Properties predicted by machine learning for real and hypothetical materials (not first-principles results)

ML-HSE06 with spin-orbit coupling where it matters, averaged at 300 K, over all directions gives hexagonal ZnCaOSe (P6_3mc) an average hole effective mass (HSE06) of 0.77 m_0.
ML-r2SCAN+rVV10, without spin-orbit coupling, averaged at 300 K, over all directions gives rhombohedral ZnLi6Te4 (R-3m) a direction-averaged hole mass of 0.71 m_0.
an ML model of a calculation of effective masses (r2SCAN on HSE06's structure, without spin-orbit coupling) predicts that monoclinic W2NiO7 (P2/c) has a direction-averaged hole mass of 3.6 m_0.
ML-r2SCAN+U predicts that monoclinic Ti2W2La2SrO12 (C2) has an effective hole mass of 3.06 m_0.
ML-r2SCAN+U predicts that trigonal RuMnRaO6 (P312) has an effective hole mass of 3.7 m_0.
ML-r2SCAN gives rhombohedral AlIn2TlO6 (R-3) an effective hole mass of 2.28 m_0.
ML-r2SCAN+rVV10 predicts that monoclinic NiGa4Se3S4 (C2) has an effective hole mass of 2.34 m_0.
ML-r2SCAN gives triclinic V4Ti2O13 (P-1) an effective hole mass of 7.2 m_0.